# Values estimated by a neural network for materials that may not exist (not first-principles results)

Crystal & Symmetry & Case & Theory & IP [eV] \\
\hline
CsLiO & P4/nmm, no. 129 & (101) facet, from the bulk band edges & ML-r2SCAN meta-GGA & 2.07 \\
Si7As2P6H21 & P21, no. 4 & (021) facet, from the bulk band edges & ML-r2SCAN meta-GGA & 5.64 \\
Rb2CdF4 & Pnma & (101) surface, from the bulk band edges & ML-r2SCAN meta-GGA & 6.57 \\
Ba2Ge7I18 & P-1, no. 2 & (001) facet, from the bulk band edges & ML-r2SCAN meta-GGA & 5.89 \\
digallium pentatelluride & I4/m, no. 87 & (110) facet, from the bulk band edges & ML-HSE06 hybrid DFT & 5.39 \\
MnNb8Mo3O32 & P1 & (1-10) surface, from the bulk band edges & ML-HSE06 hybrid DFT & 8.81 \\
La4Ti3O12 & P-1, no. 2 & (010) facet, from the bulk band edges & ML-r2SCAN meta-GGA & 6.04 \\
K4Te2S6·4H2O & P21/c, no. 14 & (010) facet, from the bulk band edges & ML-HSE06 hybrid DFT & 5.21 \\